Surrogate-model predictions

crystal & method & W$_{sep}$ [J m-2] \\
\hline
film of Si(100) on OsP$_{2}$(101) & surrogate r²SCAN+rVV10 & 2.5 \\